According to ML-r2SCAN, amorphous 51.5Ga2O3–48.5TiO2 (mol%) (remark: a learned potential made the glass) has a static dielectric constant ε0 of 15.3. According to ML-r2SCAN+rVV10, the monoclinic AgCl4Ga (012) surface (space group P21/c) has a surface energy σ of 0.17 J/m². At the ML-HSE06 level, rhombohedral C2FeMgO6 (space group R-3) shows an electronic dielectric constant of 2.90. According to ML-HSE06, CoN3 (space group Pm-3m) has an estimated energy gap of 0.00 eV.